ML estimates for possibly hypothetical materials (not simulated directly).

1. SrZn2F6 (P-31m), (0001) facet: ML-r2SCAN specific surface energy 0.64 J/m^2